Machine-learning estimates, not calculations

1. In2O3 in Ia-3, interstitial Cr diffusion, bixbyite, charge +4: ML-estimated HSE06 migration energy 1.42 eV
2. 3C-SiC in F-43m, one O atom in place of a host Si atom paired with one In atom in place of a host C atom at nearest-neighbour distance: ML-HSE06 fixed-charge binding energy for In_C(0) + O_Si(+1) → In_C–O_Si(+1) 3.35 eV
3. InGaZnO4 in P2/m, vacancy of Zn next to interstitial Na, an ordered alloy: surrogate HSE06 binding energy evaluated at the valence band's top 0.39 eV
4. wurtzite GaN, +4 state of Ta interstitial: ML-estimated HSE06 diffusion barrier 1.68 eV
5. hexagonal BN, Hf on B's site next to Si on B's site: ML-predicted HSE06 binding energy when E_F lies at mid-gap -0.13 eV
6. diamond cubic Si in Fd3̄m, no. 227, substitutional Ag paired with vanadium in an interstitial position: surrogate HSE06 binding energy (positive if they attract) (Ag_Si(-1) + vanadium_i(0) → Ag_Si–vanadium_i(-1)) 1.91 eV
7. β-Si3N4, Al substituting for Si and substitutional Ga on the N site on neighbouring sites: ML-predicted HSE06 (remark: shallow levels aren't counted) energy of the -1/-2 transition above the valence band top 4.6 eV
8. θ-Al2O3, Si substituting for O and Si occupying one Al site side by side: ML-predicted HSE06 (remark: shallow levels aren't counted) +3/+1 level relative to the VBM 1.95 eV